Approximate values from a learned model for materials that may not exist (not first-principles results)

- Ba3Y2Mg2PtO10 (C2/m), neutral vacant oxygen site, under oxygen-rich conditions: ML-DFT-r2SCAN variation of the total magnetic moment 0.00 Bohr magnetons
- SrMnSO6(0001) (P312): ML-r²SCAN+U ESS − EV (filled surface states) 0.231 eV
- Sc3LaMn8 (P3m1): ML-DFT-r2SCAN minimum principal-axis bare plasma energy ħω_p,min 1.22 eV
- Bi4Te3Se3 (R3m): ML-HSE06 + spin-orbit coupling DOS effective mass m*_DOS (holes) 0.347 m_e